Neural-network predictions for possibly hypothetical materials (not simulated directly)

When the orthorhombic MgSn7F16(100) surface (#71) is calculated with ML-r2SCAN+U, the ionization potential is 6.32 eV.
When cubic BiH4C9 (#216) is calculated with ML-r2SCAN+rVV10, the bulk modulus is 39.0 GPa.
We ran ML-DFT-r2SCAN on tetragonal NbAl3Ni2IrPd5 (#99) and found that its shear modulus μ is 74 GPa.
We ran ML-r2SCAN+rVV10 on amorphous ZrO2–SrO–Y2O3–SiO2 (41.6 mol% ZrO2, 34.8 mol% SrO, 12.4 mol% Y2O3, 11.2 mol% SiO2) (remark: a learned potential made the glass) and found that its formation energy is -3.55 eV per atom.
When bilayer Al2Te3 is calculated with ML-r2SCAN+rVV10 (remark: this method failed a lab check), the W_sep is 0.221 J m-2.
When orthorhombic CaLaZn4 (#44) is calculated with ML-DFT-r2SCAN, the free-carrier plasma frequency is 3.65 eV.
We ran ML-r2SCAN+rVV10 on orthorhombic ordered Mg0.5Cd0.5Sb2 (#22) and found that its predicted band gap is 0.69 eV.
We ran ML-DFT-r2SCAN on crystalline WAlC2 on amorphous HfO2 with 2 O/nm² between them (remark: a learned potential made the glass) and found that its work of adhesion Wad for rigid separation is 3.20 J m-2.
We ran ML-DFT-r2SCAN on triclinic Y6O5F8 (#1) and found that its effective mass of a hole (m*h) is 3.8 m_e.
We ran ML-r2SCAN with HSE06 band edges on Zr2Ga on InGaAs2(001) (remark: this method failed a lab check) and found that its ΦBn is -0.15 eV.
We ran ML-RPBE on the cubic SmAu2Sn(331) surface (#225) and found that its DFT (RPBE) adsorption energy for H* is 0.09 eV.
We ran ML-DFT-r2SCAN on hexagonal Y2Ni2Te (#187) and found that its ΔEf is -0.81 eV per atom.
We ran ML-DFT-r2SCAN on a neutral O vacancy in Na14Cd3Sb4O20 (P1) (O-rich) and found that its energy of formation is 3.25 eV.
When a crystalline CdRh/a-ZrO2 stack is calculated with ML-DFT-r2SCAN (remark: a learned potential made the glass), the work of adhesion Wad for rigid separation is 1.07 J m-2.
We ran an ML model of a learned potential on amorphous MgO–Al2O3–SiO2 (54.7 mol% MgO, 16.3 mol% Al2O3, 29.1 mol% SiO2) and found that its ρ is 2.75 g/cc.
We ran ML-r2SCAN, quasi-harmonic to first order on tetragonal ScNbMoN3 (#139) and found that its r2SCAN-calculated average linear thermal expansivity at T = 300 K is 7.1 ×10⁻⁶ K⁻¹.